These calculated values have been blurred a little, so none is exact

crystal	space group	system	theory	remark	result
monoclinic zirconium dioxide	-	La–Nb defect pair (LaZr–NbZr)	approximate hybrid DFT (HSE06)	the host may rearrange around La_Zr–Nb_Zr(+2); the host may rearrange around La_Zr(+1)	binding energy Eb (energy released on pairing) for La_Zr^• + Nb_Zr^• → (La_Zr-Nb_Zr)^•• 0.11 eV
polar orthorhombic hafnia	Pca21	Sc–Si defect pair (ScHf–SiHf)	approximate hybrid DFT (HSE06)	-	binding energy Eb (energy released on pairing) for Sc_Hf′ + Si_Hf′ → (Sc_Hf-Si_Hf)′′ 0.06 eV
A-type lanthana	-	Hf–Hf defect pair (HfLa–HfLa)	approximate hybrid DFT (HSE06)	-	binding energy Eb (energy released on pairing) for Hf_La^• + Hf_La^• → (Hf_La-Hf_La)^•• 0.15 eV
α-aluminum oxide	R-3c	C–Ti defect pair (CAl–TiAl)	approximate hybrid DFT (HSE06)	C_Al–Ti_Al(-1) has rearranged away from the named sites	binding energy Eb (energy released on pairing) for C_Al′ + Ti_Al^× → (C_Al-Ti_Al)′ 1.42 eV
4H-SiC	P63mc	P on C's site next to interstitial O	approximate hybrid DFT (HSE06)	-	binding energy Eb (energy released on pairing) for P_C^• + O_i′′ → (P_C-O_i)′ 1.29 eV
ordered Hf0.5Zr0.5O2	Pc	Al–Si defect pair (AlZr–SiHf), ordered arrangement of the alloy atoms	approximate hybrid DFT (HSE06)	the host may rearrange around Al_Zr–Si_Hf(+1)	binding energy Eb (energy released on pairing) for Al_Zr^× + Si_Hf^• → (Al_Zr-Si_Hf)^• 0.43 eV
zinc-blende GaAs	F-43m	In on Ga's site next to Se on As's site	approximate hybrid DFT (HSE06)	-	binding energy Eb (energy released on pairing) for n-type limit, EF = Ec -0.36 eV
magnesium oxide (MgO)	Fm-3m	B–B defect pair (BMg–BMg)	approximate hybrid DFT (HSE06)	-	binding energy Eb (energy released on pairing) for neutral pair from neutral constituents 4.17 eV
2H-tungsten diselenide	-	O–vacancy defect pair (OSe–VW)	approximate hybrid DFT (HSE06)	-	binding energy Eb (energy released on pairing) for O_Se^× + V_W′′′ → (O_Se-V_W)′′′ 0.78 eV
IGZO (InGaZnO4)	P2/m	Hf–F defect pair (Hf_In–F_i), ordered arrangement of the alloy atoms	approximate hybrid DFT (HSE06)	Hf_In–F_i(+2) can rearrange into a lower defect; Hf_In–F_i can rearrange into a lower defect; F_i(+1) can rearrange into a lower defect; F_i can rearrange into a lower defect	binding energy Eb (energy released on pairing) for Hf_In^• + F_i^• → (Hf_In-F_i)^•• -0.4 eV
zinc-blende indium phosphide	F-43m	Si–Si defect pair (SiIn–SiIn)	approximate hybrid DFT (HSE06)	-	binding energy Eb (energy released on pairing) for Si_In^• + Si_In^• → (Si_In-Si_In)^•• -0.54 eV
2H-aluminum nitride	-	Si–vacancy defect pair (SiAl–VN)	approximate hybrid DFT (HSE06)	-	binding energy Eb (energy released on pairing) for Si_Al^• + V_N′′ → (Si_Al-V_N)′ 1.95 eV
wurtzite gallium nitride	P63mc	Ge–Li defect pair (GeGa–LiGa)	approximate hybrid DFT (HSE06)	-	binding energy Eb (energy released on pairing) for neutral pair from neutral constituents 3.64 eV
β-gallium(III) oxide	-	Be–Ga defect pair (Be_Ga–Ga_i)	approximate hybrid DFT (HSE06)	Be_Ga–Ga_i(+2) has rearranged away from the named sites	binding energy Eb (energy released on pairing) for neutral pair from neutral constituents 4.62 eV
HfSiO4	I41/amd	vacancy of O next to a vacancy of Si	approximate hybrid DFT (HSE06)	v_O–v_Si can rearrange into a lower defect; v_Si(-4) may not be converged; v_Si can rearrange into a lower defect	binding energy Eb (energy released on pairing) for V_O^• + V_Si′′′′ → (V_O-V_Si)′′′ 3.5 eV
diamond cubic silicon	Fd-3m	B–Pt defect pair (BSi–PtSi)	approximate hybrid DFT (HSE06)	-	binding energy Eb (energy released on pairing) for neutral pair from neutral constituents 0.92 eV